These calculated values have been blurred a little, so none is exact.

For a pair made of C replacing O and C replacing O in sapphire (alumina) (remark: a level of C_O–C_O may be missing), we find the approximate r2SCAN meta-GGA transition level above valence band (0/-1) to be about 4.17 eV.
For a pair made of N replacing O and Al replacing In in bixbyite indium oxide, the approximate HSE06 hybrid DFT transition level above valence band (+2/+1) is about 2.54 eV.
According to approximate PBE0, the transition level above valence band (0/-2) for a pair made of Sn replacing Hf and Ca replacing Hf in m-hafnium oxide (remark: the host may rearrange around Ca_Hf–Sn_Hf(0)) equals about 1.87 eV.
With the approximate HSE06 hybrid DFT functional, the transition level above valence band (+2/+1) for a pair made of a vacant Zn site and N replacing Te in cubic zinc telluride (remark: N_Te–v_Zn(+2) can rearrange into a lower defect; the host may rearrange around N_Te–v_Zn(+2); N_Te–v_Zn(+1) can rearrange into a lower defect; the host may rearrange around N_Te–v_Zn(+1); N_Te–v_Zn can rearrange into a lower defect) works out to about -0.16 eV.
If you need the transition level above valence band (0/-1) for B on Be's site next to a vacancy of Be in wurtzite BeO (P63mc), approximate r2SCAN meta-GGA gives about 1.49 eV.
Using approximate HSE06 hybrid DFT, we find that the transition level above valence band (+2/+1) for a pair made of Re replacing W and Cl replacing Se in 2H-tungsten diselenide is about -0.43 eV.
With approximate HSE06 hybrid DFT, the transition level above valence band (0/-1) for a pair made of C replacing As and antisite As on the Ga sublattice in zinc-blende gallium arsenide (F4̄3m, no. 216) is about 1.57 eV.
